A fitted model's guesses for materials that may not exist (not simulated directly)

NaAl2SiAgF12 (P-1, triclinic)
functional: ML-r2SCAN+rVV10
estimated band gap: 4.2 eV